Values estimated by a neural network.

SbSnO4 (P2/c) was studied in ML-r²SCAN+U, where its shear modulus equals 69 GPa. Within ML-r2SCAN meta-GGA, ordered ScSb0.5P0.5 (R3m) is found to have a shear modulus of 45.5 GPa.